Machine-learning estimates, not calculations

| Compound | Method | Remark | Work of separation [J/m²] |
|---|---|---|---|
| cubic zinc sulfide (111)A/rhombohedral Bi2Te2S(0001) junction | surrogate r2SCAN+rVV10 | - | 0.22 |
| fcc copper(110)/rock-salt lithium fluoride (100) junction | surrogate r2SCAN+rVV10 | this method failed a lab check: work of separation | 0.46 |
| C40 niobium digermanide (10-11)/rhombohedral antimony(0001) junction | surrogate r2SCAN+rVV10 | - | 1.05 |
| corundum-structured alumina(11−20) with a lead(111) overlayer | surrogate r2SCAN+rVV10 | this method failed a lab check: a work of adhesion's change between two substrates | 0.47 |